# Approximate values from a learned model for known or invented materials

Formula, Space group, System, Theory, Remark, Result
Ba2FeO3F, "P4/nmm, tetragonal", (1 0 0) slab, ML-r2SCAN+U, -, surface energy 0.74 J/m²
Nd3Te4, I-43d, -, ML-r²SCAN, -, formation energy -1.69 eV per atom
Ba3(BO3)Sb, "P6_3/mmc, hexagonal", (10-12) slab, ML-r2SCAN+rVV10, -, ionization potential 2.14 eV
KxAg1−xTaO3 (x = 0.5)/SrSnO3 interface on a (001) SrTiO3 substrate, -, -, an ML model of a dielectric-dependent hybrid+SOC, this method failed a lab check, hole barrier from the first layer into the second 0.94 eV
trigonal La2O3(0001) grown on FeP2(010), -, -, ML-r2SCAN+rVV10 with HSE06 band edges, -, valence offset (film less substrate) -1.70 eV
Ag3Sn, "Pm-3n, cubic", -, ML-PBEsol+SOC, -, resistivity at 300 K 15.4 μΩ cm
KHf2V3O12, "R-3c, rhombohedral", -, ML-r2SCAN+rVV10, -, bulk modulus 88 GPa
Ba3InSb3Te6As4, "P2_1/c, monoclinic", (1 1 0) slab, ML-r2SCAN+rVV10, -, ionization potential 4.59 eV
SrMg2Cu2, C2/m, (101) surface, ML-r²SCAN, -, work function 3.11 eV
Sc2Co2Zn, P4/mbm, -, ML-r2SCAN+rVV10, -, formation energy -0.22 eV per atom
amorphous Ti52B30S18 oxynitride with 46% N, -, -, ML-r2SCAN with HSE06's shift, a learned potential made the glass; this method failed a lab check, predicted Tauc gap 3.00 eV
CrO2F2, P21/c, "(22-1) surface, from the bulk band edges", ML-r2SCAN+rVV10, -, ionization potential 9.25 eV
BaMg5As4, P-3m1, -, ML-r²SCAN, -, electronic permittivity by r2SCAN 8.6
HfMo2–Si(001) interface, -, -, ML-r2SCAN with HSE06 band edges, this method failed a lab check, electron barrier 0.31 eV
tetragonal zirconia-structured HfO2(101) covered by Re(0001), -, -, ML-r2SCAN+rVV10, this method failed a lab check, work of separation 1.54 J/m²
hexagonal La(0001)/WTe2(001), -, -, ML-r2SCAN+rVV10, this method failed a lab check, work of separation 1.55 J/m²
amorphous Ge12Si7S81, -, -, ML-r2SCAN with HSE06's shift, a learned potential made the glass; this method failed a lab check, predicted Tauc gap 2.44 eV
ZnAlSbTe, "P3m1, trigonal", "(10-11) slab, from the bulk band edges", ML-HSE, -, ionization potential 5.37 eV
3C-AlN, -, silicon-on-aluminum substitution (Si_Al), ML-r2SCAN with HSE06 band edges, further charges may be stable, transition level above valence band (+1/0) 4.45 eV
WRhPd, "Imm2, orthorhombic", -, ML-r²SCAN, -, shear modulus 125 GPa
KNa2AgO2, "Pnnm, orthorhombic", -, ML-B3LYP, -, static dielectric constant 7.3
CaLa2SnSe6, "R3, rhombohedral", -, ML-r²SCAN, -, shear modulus 15.9 GPa
amorphous Sb39Se47Si14, -, -, ML-r2SCAN+rVV10, a learned potential made the glass, formation energy -0.18 eV/atom
Mg3Al7Pt2Pb2, R-3m, -, ML-r2SCAN+rVV10, -, predicted band gap 0.00 eV